Q: What does ML-DD-r²SCANH with spin-orbit coupling give for Hf6Ti4Cd10In5Ga5N30 (I-42d)?
A: The estimated band gap is 2.0 eV.

Task: estimate the ML-G0W0 with spin-orbit coupling result for Zn5Lu2Te8 (I-4m2).
Answer: estimated band gap 2.1 eV

Q: What does ML-DD-r²SCANH with spin-orbit coupling give for Co2AlRh3S8 (Pna21)?
A: The estimated band gap is 1.1 eV.

Task: estimate the ML-HSE06 result for Sc4NBr3Cl2 (C2/m).
Answer: estimated band gap 0.0 eV

Task: estimate the ML-HSE06 result for Ni3(AsO4)2 (I-4).
Answer: estimated band gap 4.3 eV

Q: What does ML-DD-RSH-CAM with spin-orbit coupling give for Rb3SbF6 (R3)?
A: The estimated band gap is 8.3 eV.

Task: estimate the ML-HSE06 result for Bi3AsS6 (Cmc21).
Answer: estimated band gap 1.9 eV

Q: What does ML-DD-r²SCANH with spin-orbit coupling give for Cs2RbSb3P6O24 (P21/m)?
A: The estimated band gap is 7.2 eV.

Q: What does ML-HSE06 give for YScIr2F12 (P-1)?
A: The estimated band gap is 4.0 eV.

Q: What does ML-HSE06 give for LaAuRuO4 (Pbcm)?
A: The estimated band gap is 1.2 eV.

Q: What does ML-DD-RSH-CAM with spin-orbit coupling give for Mg2Pt3O8 (P4332)?
A: The estimated band gap is 4.3 eV.

Task: estimate the ML-HSE06 result for Y4Np2I5Cl10 (P21/m).
Answer: estimated band gap 0.5 eV

Task: estimate the ML-HSE06 result for K2Ba(SO4)2 (R-3m).
Answer: estimated band gap 7.8 eV

Q: What does ML-HSE06 with spin-orbit coupling give for CuHg2Mg2GaTe6 (P2221)?
A: The estimated band gap is 1.0 eV.

Q: What does ML-HSEsol give for ZnSc2Se4 spinel?
A: The estimated band gap is 1.0 eV.

Q: What does ML-HSE06 give for Tl2CuSbPt5Au5 (P-3m1)?
A: The estimated band gap is 0.0 eV.

Task: estimate the ML-DD-RSH-CAM with spin-orbit coupling result for WSeO6 (P21/c).
Answer: estimated band gap 4.2 eV

Q: What does ML-HSE06 give for Li5Lu3InPt12Be49Zn2 (Pmm2)?
A: The estimated band gap is 0.0 eV.

Task: estimate the ML-GW (G0W0@r²SCAN) result for CdAlRhO4 (P4122).
Answer: estimated band gap 3.0 eV

Task: estimate the ML-HSE06 result for Ca3Sc9Si2As6S4 (P1).
Answer: estimated band gap 0.0 eV

Q: What does ML-HSE06 give for LiCr2CuSi4O12 (P212121)?
A: The estimated band gap is 3.2 eV.

Q: What does ML-HSE06 give for TiNb(AsO4)3 (R3c)?
A: The estimated band gap is 4.6 eV.

Task: estimate the ML-DD-RSH-CAM with spin-orbit coupling result for C14H19N2O2 (Cc).
Answer: estimated band gap 5.5 eV

Q: What does ML-HSE06 give for Tl2ScBr5 (P4/mmm)?
A: The estimated band gap is 3.4 eV.